Estimated by a model fitted to DFT

crystal, theory, remark, result
Ru (0001)–NiSi2 (111) interface, surrogate r2SCAN+rVV10, "this method has passed no lab check, and failed one on pairs that react", ideal work of separation (W_sep) 4.4 J/m²
CuPd (110)–MoSi2 (110) interface, surrogate r2SCAN+rVV10, "this method has passed no lab check, and failed one on pairs that react", ideal work of separation (W_sep) 3.83 J/m²
PbSe (110) (Fm-3m)/Na3OCl (100) (Pm-3m) junction, surrogate r2SCAN+rVV10, -, separation work 0.63 J/m²
P-62m Pd2Ge(11-21) on F-43m TaRuSb(110), surrogate r2SCAN+rVV10, this method failed a lab check: work of separation, separation work 2.69 J/m²
MnAl (001) (P4/mmm)/TiSi2 (111) (Fddd) junction, surrogate r2SCAN+rVV10, -, separation work 3.34 J/m²
NbO (100) (Pm-3m)/ZnRh2O4 (100) (Fd-3m) junction, surrogate r2SCAN+rVV10, this method failed a lab check: work of separation, separation work 4.5 J/m²
C2/m CuAl(10-1) on Cmcm YGe3(010), surrogate r2SCAN+rVV10, -, separation work 2.59 J/m²
Ti3AlN (110) (Pm-3m)/ZrO2 (100) (P42/nmc) junction, surrogate r2SCAN+rVV10, this method failed a lab check: work of separation, separation work 2.7 J/m²
P4132 Ta3Al2C(100) on Fm-3m Rb2O(110), surrogate r2SCAN+rVV10, this method failed a lab check: work of separation, separation work 1.85 J/m²
Ir (100) (Fm-3m)/ZrTe5 (010) (Cmcm) junction, surrogate r2SCAN+rVV10, -, separation work 2.01 J/m²
Rb2Se3 (010) (Cmc21)/CsPbCl3 (100) (Pm-3m) junction, surrogate r2SCAN+rVV10, -, separation work 0.54 J/m²
Cu3Al (100) (Pmmn)/Mo3Ga (110) (Pm-3n) junction, surrogate r2SCAN+rVV10, -, separation work 4.26 J/m²
NbAs (001) (I41md)/MoO2 (010) (P21/c) junction, surrogate r2SCAN+rVV10, -, separation work 3.39 J/m²
P6/mmm ZrB2(10-11) on P42/mnm TiO2(101), surrogate r2SCAN+rVV10, this method failed a lab check: work of separation, separation work 2.35 J/m²
LiZn (111) (Fd-3m)/ZnP2 (001) (P43212) junction, surrogate r2SCAN+rVV10, this method failed a lab check: work of separation, separation work 1.2 J/m²
NbAu2 (10-11) (P6/mmm)/BaNiO3 (11-20) (P63/mmc) junction, surrogate r2SCAN+rVV10, this method failed a lab check: work of separation, separation work 2.36 J/m²
TiAl (101)–MgAl2O4 (001) interface, surrogate r2SCAN+rVV10, this method failed a lab check: a work of adhesion's change between two substrates, ideal work of separation (W_sep) 0.82 J/m²
RbCl (100) (Fm-3m)/KErTe2 (10-14) (R-3m) junction, surrogate r2SCAN+rVV10, -, separation work 0.47 J/m²
I4/mmm In(001) on Pca21 HfO2(100), surrogate r2SCAN+rVV10, this method failed a lab check: work of separation, separation work 0.47 J/m²
Ru (0001)–Na2O (111) interface, surrogate r2SCAN+rVV10, this method failed a lab check: a work of adhesion's change between two substrates, ideal work of separation (W_sep) 0.76 J/m²
PdGe (011) (Pnma)/InN (10-10) (P63mc) junction, surrogate r2SCAN+rVV10, this method failed a lab check: work of separation, separation work 2.43 J/m²
Pm-3m ScAl3(100) on P6/mmm ThNi2(10-11), surrogate r2SCAN+rVV10, -, separation work 3.19 J/m²
LaCd (110) (Pm-3m)/ErMg (110) (Pm-3m) junction, surrogate r2SCAN+rVV10, -, separation work 2.07 J/m²
PtSi (100) (Pnma)/InGa3N4 (010) (Cm) [wurtzite (11-20)] junction, surrogate r2SCAN+rVV10, this method failed a lab check: work of separation, separation work 2.54 J/m²